# Values estimated by a neural network for possibly hypothetical materials

formula, space group, case, theory, remark, result
Os2TiSi, "Fm-3m, #225", (211) slab, ML-r2SCAN meta-GGA, -, work function 4.12 eV
Pa-3 PdAs2(110) on a Pnnm FeSe2(101) substrate, -, -, ML-r²SCAN+rVV10 with HSE06 band edges, this method failed a lab check, Schottky barrier to the conduction band 1.13 eV
Ti3Si9B36C, "R3m, #160", -, ML-HSE06 hybrid DFT, -, predicted E_gap 0.85 eV
Fd-3m Mg2GeO4(111) on top of Fm-3m SrF2(111), -, -, ML-r²SCAN+rVV10, this method failed a lab check, work of separation (WoS) 1.31 J m-2
ScHfS3, "Pnma, #62", -, ML-r2SCAN meta-GGA, -, modulus of rigidity 40.7 GPa
ScAu3Ga2, "Pnma, #62", (210) slab, ML-r2SCAN meta-GGA, -, work function 4.33 eV
Mg4PdCu, F-43m, (111) surface, ML-RPBE, -, energy of chlorine adsorption with the revised Perdew–Burke–Ernzerhof (RPBE) functional -2.11 eV
AlY7O12, "C2/c, #15", -, ML-r2SCAN meta-GGA, -, mean linear CTE at 300 K 6.8 ×10⁻⁶ K⁻¹
CaAl4Te7, "Pmn2_1, #31", (111) slab, ML-r²SCAN+rVV10, -, valence band maximum below the vacuum level 5.36 eV
VZn8Cr7Sn7PbSe32, "Imma, #74", -, ML-r2SCAN meta-GGA, -, E_form -0.70 eV atom⁻¹
Rb(HF)(H2PO4), Pbca, -, ML-r2SCAN meta-GGA, -, me* 0.53 mₑ
Hg2Rb2MgSb2, R-3m, -, ML-HSE06 hybrid DFT, -, predicted E_gap 0.38 eV